Neural-network predictions for materials that may not exist.

ML-r2SCAN+rVV10 run on film of Cu6Sn5(100) [C2/c] on TiN(100) [Fm-3m] (remark: this method failed a lab check) finished: ideal work of separation (W_sep) = 1.26 J/m^2
ML-r2SCAN+rVV10 run on NiAuTe [Cc] finished: estimated band-gap energy = 0.00 eV